Please note that all values here are machine-learned estimates of the indicated method's results, not actual calculations or measurements. Some random noise has been added.

Property: neutral-pair binding energy (positive when the pair is more stable than its separate neutral parts); system: Zr occupying one Si site as a nearest neighbour of Cu on the N sublattice in orthorhombic Si2N2O; ML-predicted HSE06 value: 1.4 eV.
The best-site segregation energy (interface minus semiconductor interior) that ML-predicted r2SCAN assigns to the amorphous Y0.8Sr0.2O1.4/Si(001) heterointerface hosting the Cu_i defect (remark: an idealized interface; a learned potential made the glass) is about -0.5 eV.
The table lists the ML-predicted HSE06 defect-defect binding energy for the nearest-neighbour pair of the Ag-on-Ge substitution and a substitutional H atom in Ge (Fd-3m) (remark: all defects neutral) as about 1.29 eV.
With exchange and correlation described by ML-predicted HSE06, the defect binding energy (pair and separate parts all uncharged, positive means bound) for F occupying one O site immediately neighbouring the Nb-on-Y substitution in bixbyite Y2O3 is 0.07 eV.
According to ML-predicted r2SCAN, the dopant segregation energy (best interface site relative to the semiconductor interior, negative if the interface is preferred) for a substitutional Sn atom at the interface that Si(001) forms with NbCo2Ga (remark: an idealized interface) equals -1.2 eV.
If ML-predicted r2SCAN is used for an interstitial Ru atom at the plane of contact between HfGe (FeB type) and Si(001) (remark: an idealized interface), the resulting interfacial segregation energy (energy at the preferred interface site, taking the semiconductor interior as zero) is about -1.66 eV.
The ML-predicted r2SCAN number for the relaxed work of separation of scheelite-type CaMoO4(112) covered first with Cl at a coverage of 0.71 ML and then with Pb(111) (remark: not checked against measurements) is 0.38 J/m2.
The ML-predicted HSE06 value of the binding energy (neutral pair relative to its separate neutral parts, positive if bound) for the Pt-on-Ge substitution directly beside Sr on the Ge sublattice in SiGe, ordered as zinc blende (the real alloy is random) is 0.90 eV.
